Machine-learned estimates follow: all values approximate what the named method would give, and none is a calculation or measurement. Some random noise has been added.

Based on estimated r2SCAN, the dopant segregation energy for B substituting for Ge at an interface site in the Ca5Si3/Ge(001) stack (remark: an idealized interface) is estimated at -0.8 eV.
Estimated r2SCAN | a substitutional Be atom in the interfacial region of amorphous TiO2/Si(001) (remark: an idealized interface; a learned potential made the glass) | dopant segregation energy (positive if the dopant prefers the semiconductor interior to every interface site) | about -0.91 eV
The estimated r2SCAN solute segregation energy (energy with the dopant at its preferred interface site less that with it in the semiconductor) for the Ca5Ge3/Ge(001) interface with an extra H atom between lattice sites (remark: an idealized interface) is about -1.5 eV.
For the segregation energy per atom (most stable interface position minus a position inside the semiconductor) of S substituting for Si placed at the HfSn-on-SiGe(110) interface (remark: an idealized interface), estimated r2SCAN yields -3.4 eV.
